* ThSeP (I4/mmm, no. 139): ML-hybrid DFT (HSE06) estimated E_g 0.0 eV
* junction between CdTe and GaAsP (P fraction 0.375), coherently strained to (001)-oriented GaP: ML-HSE06 + SOC (remark: this method failed a lab check) VBM of CdTe relative to GaAs0.625P0.375 0.7 eV
* Rb3Sn3As2P3 (P21/c, no. 14), (1 0 -1) facet: ML-DFT (r2SCAN) ionization potential 3.5 eV
* a-InSeS (atomic ratio In:Se:S = 24:35:41): ML-r2SCAN+rVV10 (remark: a learned potential made the glass) mass per unit volume 4.2 g/cc
* amorphous Sr85P15 oxide: ML-r2SCAN+rVV10 (remark: a learned potential made the glass) energy of formation ΔE_f -3.0 eV atom⁻¹
* Zr6Ti2PtRh2 (C2/m, no. 12): ML-hybrid DFT (HSE06) estimated E_g 0.0 eV
* VRu2Zn (P4/mmm, no. 123): ML-DFT (r2SCAN) ħω_p 4.8 eV
* Re(0001)/1L GeS: ML-r2SCAN+rVV10 with HSE06 band edges (remark: this method failed a lab check) φ_Bn 1.0 eV
* monolayer MoTe2 on Pb(100): ML-r2SCAN+rVV10 unrelaxed work of separation W_sep 0.4 J m-2
* Li2Ga2SiS6 (Fdd2): ML-r2SCAN+rVV10 E_f -1.1 eV atom⁻¹
* Sb/Cd2SeTe(001) Schottky contact: ML-DFT (r2SCAN) interface energy per unit area 0.6 J m-2
* Al host with Cl solute at T = 400 K: ML-DFT (r2SCAN) GB segregation free energy -1.4 eV
* Au(111) on top of VN(001): ML-r2SCAN+rVV10 (remark: this method failed a lab check) ideal work of separation (W_sep) 1.5 J m-2
* K2Mg2AsP (P4mm, no. 99), H interstitial, in the growth that favours it most: ML-r2SCAN+rVV10 with HSE06 band edges (remark: further charges may be stable) E_form (E_F at midgap) 1.6 eV
* junction between InGaN (In fraction 0.0625) and InAlN (In fraction 0.125), coherently strained to (10−10)-oriented GaN: ML-HSE06 + SOC (remark: this method failed a lab check) VBM of In0.0625Ga0.9375N relative to In0.125Al0.875N 0.5 eV
* SiTe2(0001) [P-3m1]/Al2TiO5(010) [Cmcm]: ML-r2SCAN+rVV10 with HSE06 band edges (remark: this method failed a lab check) φ_Bn 0.7 eV
* F-43m CdTe(100) on Fm-3m LuN(100): ML-r2SCAN+rVV10 (remark: this method failed a lab check) separation work 0.7 J m-2
* GaGeP (Imm2, no. 44): ML-r2SCAN+rVV10, quasi-harmonic to first order direction-averaged linear expansion coefficient α_L(300 K) computed with the r2SCAN functional 6 10⁻⁶/K
* amorphous B55Ni45 oxynitride with 50% N: ML-r2SCAN with HSE06's shift (remark: a learned potential made the glass; this method failed a lab check) estimated optical gap E_opt from Tauc extrapolation 3.5 eV
* Au2Si3Bi (P-1, no. 2), (0 1 -1) facet: ML-DFT (r2SCAN) work function 4.5 eV
* amorphous Co86Si14: ML-DFT (r2SCAN) (remark: a learned potential made the glass) energy of formation ΔE_f 0.0 eV atom⁻¹
* C4H6N2O4 (P-1, no. 2): ML-r2SCAN+rVV10 hole effective mass m_h* 6 m0
* a-Si–Al–Zr–O–N (28.5 at.% Si, 8.5 at.% Al, 3.7 at.% Zr, 23.7 at.% O and 35.6 at.% N): ML-r2SCAN+rVV10 (remark: a learned potential made the glass) mass per unit volume 3.2 g/cc
* V6CoAl (Pm-3), (211) surface: ML-DFT (r2SCAN) E_surf 2.7 J m-2
* Ba3RaCr4O16 (Fdd2, no. 43), (0 1 0) facet: ML-DFT (r2SCAN) E_surf 0.4 J m-2
* Ta4SeS (P4/nmm): ML-r2SCAN+D4 elastic shear modulus 53 GPa
* Y4Bi2MoSe5 (R-3m, no. 166): ML-DFT (r2SCAN) elastic shear modulus 25 GPa
* La6Mg3Al3Cu6Ag4Au8 (Cmmm): ML-DFT (r2SCAN) estimated E_g 0.0 eV
* ZnBi2F8 (Cm): ML-hybrid DFT (HSE06) ε_inf 2.9
* Zn(OH)2 (P-3m1): ML-hybrid DFT (HSE06) estimated E_g 4.6 eV
* LuB2/AlGaN2(000-1) Schottky contact: ML-r2SCAN with HSE06 band edges (remark: this method failed a lab check) φ_Bn 0.4 eV
* VNb2Ga (P42, no. 77), (1 0 1) facet: ML-DFT (r2SCAN) HCOO adsorption energy (r2SCAN) -3.5 eV